Calculated results with some random noise added

Formula  Space group  System  Functional  Remark  Result
wurtzite GaN  -  Mg_Ga-V_Ga pair  approximate HSE06  the host may rearrange around Mg_Ga–v_Ga(0); Mg_Ga–v_Ga can rearrange into a lower defect  binding energy of the neutral pair 1.49 eV
monoclinic ZrO2  -  N_O substitutional defect as a nearest neighbour of the Ga_Zr substitutional defect  approximate HSE06  -  binding energy in the neutral charge state 3.03 eV
4H-SiC  -  fluorine interstitial paired with interstitial oxygen  approximate HSE06  -  energy released by the reaction F_i(+1) + O_i(0) → F_i–O_i(+1) 1.42 eV
α-Al2O3  -  C on O's site next to Ca on Al's site  approximate HSE06  the host may rearrange around C_O–Ca_Al(+3); C_O(+4) may not be converged  energy gain upon C_O(+4) + Ca_Al(-1) → C_O–Ca_Al(+3) 2.98 eV
wurtzite AlN  -  Ti on the Al sublattice and Si occupying one Al site side by side  approximate HSE06  -  binding energy (positive if they attract) (Fermi level at the conduction band's bottom) 0.61 eV
monoclinic HfO2  P21/c  Sc occupying one Hf site in the first coordination shell of Zr substituting for Hf  approximate HSE06  -  energy released by the reaction Sc_Hf(0) + Zr_Hf(0) → Sc_Hf–Zr_Hf(0) 0.55 eV
diamond-cubic Ge  Fd-3m  one S atom in place of a host Ge atom and Sb on the Ge sublattice side by side  approximate HSE06  -  fixed-charge binding energy for S_Ge(0) + Sb_Ge(+1) → S_Ge–Sb_Ge(+1) 0.97 eV
β-Ga2O3  -  nearest-neighbor pair of Ge replacing a Ga atom and Ca on the Ga site  approximate HSE06  -  binding energy (positive if they attract) (Ca_Ga(-1) + Ge_Ga(+1) → Ca_Ga–Ge_Ga(0)) 0.67 eV
bixbyite In2O3  -  nearest-neighbor pair of Sn replacing an In atom and N on the O site  approximate HSE06  -  stabilization energy of the pair in N_O(+1) + Sn_In(+1) → N_O–Sn_In(+2) 0.03 eV
α-quartz SiO2  -  substitutional Al on the Si site and the Zr_Si substitutional defect side by side  approximate HSE06  -  fixed-charge binding energy for Al_Si(-1) + Zr_Si(0) → Al_Si–Zr_Si(-1) -0.47 eV